Estimated by a model fitted to DFT

estimated hybrid DFT (HSE06) run on 4H-CSi, Pt–Pt defect pair (Pt_{Si}–Pt_{Si}) finished: binding energy of the complex for (Pt_{Si}-Pt_{Si})^{+} from Pt_{Si}^{0} + Pt_{Si}^{+} (positive if bound) = 0.42 eV
surrogate hybrid DFT (HSE06) run on beta-Ga2O3 [C2/m], Re on Ga's site next to Ta on Ga's site (remark: shallow levels aren't counted) finished: (2+/3+) level relative to the valence band maximum = 2.69 eV
ML-hybrid DFT (HSE06) run on corundum (Al2O3), Si–Na defect pair (Si_{Al}–Na_{Al}) (remark: shallow levels aren't counted) finished: (3−/−) level relative to the valence band maximum = 7.71 eV
ML-estimated hybrid DFT (HSE06) run on HfO2 [Pca21], Al on Hf's site next to Ca on Hf's site (remark: shallow levels aren't counted) finished: (3−/−) level's depth below the conduction band minimum = 4.29 eV